We used a machine-learned model to estimate what the named method would give for every value below; these are not calculations or measurements. Some random noise has been added.

In this work, the defect-pair binding energy (all species neutral, positive for attraction) for interstitial Pd adjacent to the Br_Te substitutional defect in ZnTe at the surrogate HSE06 level is about 0.63 eV.
Next is an interface holding F at a coverage of 0.25 ML between NiAl(110) and N-ended ε-Fe2N-type Ta2N(-12-11) (remark: this method has passed no lab check, and failed one on pairs that react), where surrogate r2SCAN+rVV10 puts the relaxed film-substrate work of separation at 1.46 J/m².
The surrogate r2SCAN result for the work of separation (relaxed separated slabs minus the joined interface, per unit area, with the impurity on its preferred side) of a layer of Cu(001) on a substrate of MoSi2(001) (molybdenum disilicide structure) with 3.9 B atoms per square nanometre sandwiched between them (remark: not checked against measurements) is 2.6 J/m².
Property: interfacial segregation energy (energy at the preferred interface site, taking the semiconductor interior as zero); system: a single Bi atom replacing Si at the interface of Ni3Si on SiGe(001) (remark: an idealized interface); surrogate r2SCAN value: -0.9 eV.
Evaluating the dopant segregation energy (best interface site relative to the semiconductor interior, negative if the interface is preferred) for the Sn_Si substitutional defect sitting between the PtGa2 film and the SiGe(110) surface (remark: an idealized interface) with surrogate r2SCAN gives about -0.5 eV.
Method: surrogate HSE06; property: binding energy (neutral pair relative to its separate neutral parts, positive if bound); structure: the first-neighbour pair formed by Ba substituting for Si and an extra Ag atom between lattice sites in silicon; value: 2.32 eV.
Surrogate r2SCAN | N at an interstitial site in the interfacial region of CoSi2/Ge(111) (remark: an idealized interface) | segregation energy (minimum dopant energy over interface sites minus its energy within the semiconductor) | -0.87 eV
Property: film-substrate work of separation (including relaxation, with the impurity remaining on the surface where it is more stable); system: Tl(0001) on C40-type TaSi2(10-11) with Mn at a coverage of 0.43 ML trapped beneath the film (remark: not checked against measurements); surrogate r2SCAN value: 1.4 J/m².
In this work, the segregation energy for the Hf5Si3/SiGe(110) interface with the Hf_i defect (remark: an idealized interface) at the surrogate r2SCAN level is -2.56 eV.
Surrogate r2SCAN predicts the dopant segregation energy for B at a site normally held by Si at the amorphous In0.8Nb0.2O1.7/Si(001) interface (remark: an idealized interface; a learned potential made the glass) to be -0.5 eV.
